# Properties predicted by machine learning for known or invented materials (not calculations)

[ML-r2SCAN] Hf15Ta2Co2Mo5 (#160), (10-14) surface plane: work function = 3.58 eV
[ML-HSE06 + SOC] interface of ZnCdS (25% Zn) with AlAsP (43.75% P), (001) orientation, at the in-plane lattice constant of AlAs0.875P0.125 (remark: this method failed a lab check): hole barrier from the first layer into the second = -0.86 eV
[ML-HSE06 on a learned potential's paths] Cs2O (#225), Cs(i) diffusion, ion charge: 1, path: the easiest: migration barrier = 0.01 eV
[ML-HSE06] glassy SiO2-Al2O3-Ta2O5 (26.8 mol% Al2O3 and 3.9 mol% Ta2O5, balance SiO2) (remark: a learned potential made the glass): predicted gap with tail states = 5.46 eV
[ML-r2SCAN] crystalline Nb3Ir on amorphous Al2O3 with 7 O/nm² between them (remark: a learned potential made the glass; this method failed a lab check): effective work function = 4.49 eV
[ML-r2SCAN] Sn (#141), single gallium impurity atom: heat of solution from its element = 0.26 eV
[ML-r2SCAN] Ni3CuSb2O9 (#36): electron effective mass = 1.43 electron masses
[ML-r2SCAN] BaLi2CuV2O8 (#2), (100) surface plane, from the bulk band edges: ionization energy = 6.04 eV
[ML-r²SCAN+rVV10 with HSE06 band edges] Bi2S3(100) [Pnma]/ZrOS(110) [P213] heterojunction, coincidence cell 2: valence offset (film less substrate) = 0.26 eV
[ML-r²SCAN+U] Li5CrBr8 (Cmmm): electron effective mass = 5.9 electron masses
[ML-r2SCAN] NaLi4Ca2P3 (C2221): static dielectric constant = 16.2
[ML-HSE06 + SOC] interface of InP with ZnSTe (68.75% Te), (110) orientation, at the in-plane lattice constant of Zn0.75Cd0.25Se (remark: this method failed a lab check): electron barrier from the first layer into the second = 0.58 eV
[ML-r2SCAN] double perovskite La2CoPtO6, (11-3) surface plane: surface energy = 1.36 J/m²
[ML-r²SCAN+rVV10 with HSE06 band edges] Cd(0001)–Sr-terminated SrHfO3(010) interface: electron barrier = 2.66 eV
[ML-r²SCAN+U and HSE06] KMgVF6 (Imma): electronic permittivity = 2.02
[ML-r²SCAN+rVV10] Fm-3m Pt(100) on Fm-3m SnTe(110) (remark: this method failed a lab check): work of separation = 2.65 J/m²
[ML-r²SCAN+rVV10] ML h-BN in contact with Tl(0001): unrelaxed work of separation = 0.28 J/m²
[ML-HSE06] SrWON2 (#26), (010) surface plane, from the bulk band edges: ionization energy = 5.54 eV
[ML-r²SCAN+rVV10] CuBi6O8(SO4)2 (#2), (01-1) surface plane, from the bulk band edges: ionization energy = 5.98 eV
[ML-RPBE] BeCN2 (P3m1), (11-20) surface: adsorption energy of C by RPBE = 4.67 eV
[ML-HSE06] amorphous Si98La2 oxynitride with 16% N (remark: a learned potential made the glass): predicted gap with tail states = 4.86 eV
[ML-r²SCAN+rVV10] CsNaTiF6 (Pbcm): bulk modulus = 32.1 GPa
[ML-r2SCAN] MnTiN2 (#123): bulk modulus = 238 GPa
[ML-r²SCAN+rVV10 with HSE06 band edges] Ti3AlC2(0001) [P63/mmc]/CuAlO2(01-12) [R-3m] interface (remark: this method failed a lab check): electron barrier = 1.32 eV
[ML-r2SCAN] YLuAl4In4N10 (#2): static dielectric constant = 13.9
[ML-r²SCAN+rVV10] Sb (#166), single calcium impurity atom: heat of solution from its element = -1.09 eV
[ML-HSE06] Na4WSe4S (#4), Mg(S) center (remark: further charges may be stable): transition level above valence band (0/-1) = 1.82 eV
[ML-HSE06] Cs2Rb2SnGeF8 (#5): electronic permittivity = 2.40
[ML-HSE06] RbNaAgSeCl (Cmc21), (110) surface, from the bulk band edges: ionization energy = 4.28 eV
[ML-r²SCAN+U] SrSeP2O7 (#2): shear modulus = 25.0 GPa
[ML-r²SCAN+rVV10] ML WS2 in contact with Bi(0001): unrelaxed work of separation = 0.28 J/m²
[ML-r2SCAN] glassy Hf30Zr4.5Mg3O43.8N18.8 (remark: a learned potential made the glass): static dielectric constant = 23.0